Values estimated by a neural network for materials that may not exist (not calculations)

With ML-DFT (r2SCAN), we obtain for Ta/Ag site exchange in orthorhombic Mo₂TaAgS₆ [No. 36] (charge: 0) a formation energy of a pair of neighbouring anti-site defects of 4.1 eV. Calculations on Ta/C site exchange in rhombohedral Ta₃C₂ [No. 166] (charge: 0) with ML-DFT (r2SCAN) yield a formation energy of a pair of neighbouring anti-site defects of 10.4 eV. Calculations on Cs/Co site exchange in orthorhombic CoCs₂S₂ [No. 72] (charge: 0) with ML-r2SCAN+rVV10 yield a formation energy of a pair of neighbouring anti-site defects of 3.3 eV. With ML-DFT (r2SCAN), we obtain for Ca/Be site exchange in orthorhombic Be₂CaO₃ [No. 59] (charge: 0) a formation energy of a pair of neighbouring anti-site defects of 3.7 eV. Calculations on Co/Ti site exchange in tetragonal Ti₅Co₃ [No. 123] (charge: 0) with ML-DFT (r2SCAN) yield a formation energy of a pair of neighbouring anti-site defects of 1.4 eV. Calculations on Co/Th site exchange in rhombohedral Co₃Th [No. 166] (charge: 0) with ML-DFT (r2SCAN) yield a formation energy of a pair of neighbouring anti-site defects of 2.8 eV. Calculations on Sn/Ni site exchange in hexagonal SnNiSc [No. 189] (charge: 0) with ML-DFT (r2SCAN) yield a formation energy of a pair of neighbouring anti-site defects of 2.0 eV. Calculations on In and Fe on each other's sites in Ti5Fe4In [P4/mmm] (charge: 0) with ML-DFT (r2SCAN) yield a formation energy of a pair of neighbouring anti-site defects of 1.0 eV.